Estimated by a model fitted to DFT

P63/mmc Nb2AlC(0001) on I41md TaAs(103)
functional: surrogate r²SCAN+rVV10
work of separation: 3.8 J/m²

monoclinic Ta2Te3(20-1) on top of orthorhombic Sr2SnS4(100)
functional: surrogate r²SCAN+rVV10
remark: this method failed a lab check: work of separation
work of separation: 0.34 J/m²

cubic tantalum nitride (100) on top of monoclinic Ni3Sn4(20-1)
functional: surrogate r²SCAN+rVV10
work of separation: 1.91 J/m²

cubic LaMg(100) on top of cubic gallium arsenide (100)
functional: surrogate r²SCAN+rVV10
remark: this method failed a lab check: work of separation
work of separation: 3.34 J/m²

tetragonal dizirconium silicide (211) on top of A15 tungsten(110)
functional: surrogate r²SCAN+rVV10
work of separation: 4.3 J/m²

rhombohedral PdCoO2(01-12) on top of monoclinic cobalt monogermanide (110)
functional: surrogate r²SCAN+rVV10
work of separation: 2.38 J/m²

pyrite-type palladium diantimonide (111) on top of trigonal Mg4Ta2O9(0001)
functional: surrogate r²SCAN+rVV10
remark: this method failed a lab check: work of separation
work of separation: 0.86 J/m²

aluminum(001) bonded to hafnium germanate (001)
functional: surrogate r²SCAN+rVV10
remark: this method failed a lab check: a work of adhesion's change between two substrates
work of separation: 1.53 J/m²

tetragonal dimolybdenum boride (001) on top of tetragonal CuAu(001)
functional: surrogate r²SCAN+rVV10
work of separation: 4.34 J/m²

body-centered cubic potassium(100) on top of Mn5Si3-type pentatitanium trisilicide (0001)
functional: surrogate r²SCAN+rVV10
work of separation: 0.94 J/m²

rhombohedral RbErS2(10-14) on top of hexagonal SrAgP(0001)
functional: surrogate r²SCAN+rVV10
work of separation: 0.89 J/m²

trigonal Ti6O(0001) on top of tetragonal iron platinum (001)
functional: surrogate r²SCAN+rVV10
work of separation: 5.72 J/m²

bct indium(101) on top of tetragonal Zr3Te(100)
functional: surrogate r²SCAN+rVV10
work of separation: 2.18 J/m²

Fm-3m Co2FeAl(100) on P63mc CdS(10-10)
functional: surrogate r²SCAN+rVV10
remark: this method failed a lab check: work of separation
work of separation: 1.75 J/m²

P42/mnm MgF2(101) on P-3m1 SrMg2N2(10-11)
functional: surrogate r²SCAN+rVV10
work of separation: 0.94 J/m²

K(110) on BeO(10−10) (wurtzite structure)
functional: surrogate r²SCAN+rVV10
remark: this method failed a lab check: a work of adhesion's change between two substrates
work of separation: 0.41 J/m²

orthorhombic scandium digermanide (021) on top of cubic YMg(110)
functional: surrogate r²SCAN+rVV10
work of separation: 2.81 J/m²

cubic Nb3Al2C(100) on top of A15 trichromium silicide (100)
functional: surrogate r²SCAN+rVV10
work of separation: 4.52 J/m²

P6/mmm YSi2(10-10) on F-43m SiGe(110)
functional: surrogate r²SCAN+rVV10
remark: this method failed a lab check: work of separation
work of separation: 1.48 J/m²

cubic YIr2(111) on top of cubic lanthanum antimonide (100)
functional: surrogate r²SCAN+rVV10
work of separation: 2.23 J/m²

Ce(001) on TiSi2(001) (C54 structure)
functional: surrogate r²SCAN+rVV10
remark: this method has passed no lab check, and failed one on pairs that react
work of separation: 2.59 J/m²

sodium(110) bonded to yttrium orthoaluminate (100)
functional: surrogate r²SCAN+rVV10
remark: this method failed a lab check: a work of adhesion's change between two substrates
work of separation: 0.71 J/m²

fluorite-type PtIn2(110) on top of rhombohedral RbLaS2(10-14)
functional: surrogate r²SCAN+rVV10
remark: this method failed a lab check: work of separation
work of separation: 0.7 J/m²

ruthenium aluminide (110) bonded to Zr-ended strontium zirconate (010)
functional: surrogate r²SCAN+rVV10
remark: this method failed a lab check: a work of adhesion's change between two substrates
work of separation: 1.56 J/m²

face-centered cubic palladium(100) on top of orthorhombic silicon disulfide (110)
functional: surrogate r²SCAN+rVV10
remark: this method failed a lab check: work of separation
work of separation: 0.99 J/m²

trigonal tin disulfide (0001) on top of cubic silicon(111)
functional: surrogate r²SCAN+rVV10
work of separation: 1.7 J/m²

P6/mmm LaZn5(11-21) on I-42m V3S(110)
functional: surrogate r²SCAN+rVV10
work of separation: 2.39 J/m²

face-centered cubic rhodium(111) on top of trigonal CaZn2As2(0001)
functional: surrogate r²SCAN+rVV10
remark: this method failed a lab check: work of separation
work of separation: 2.34 J/m²

fcc copper(111) on top of tetragonal Nb3Si2(110)
functional: surrogate r²SCAN+rVV10
work of separation: 3.62 J/m²

P-3m1 Nd2O3(0001) on I-42d MgGeAs2(110)
functional: surrogate r²SCAN+rVV10
work of separation: 1.04 J/m²

cubic strontium fluoride (111) on top of trigonal SrZn2P2(0001)
functional: surrogate r²SCAN+rVV10
work of separation: 0.91 J/m²

Pm-3m MgPd(111) on P42/mnm CoGa3(111)
functional: surrogate r²SCAN+rVV10
work of separation: 3.03 J/m²